At the ML-r2SCAN level, La2RhIrCr2O2 (space group No. 115) shows a reflectance at the dip of 38.1 %.
At the ML-r2SCAN level, La2GaSiSn8Pt4 (space group R-3m) shows a reflectance at the dip of 52.4 %.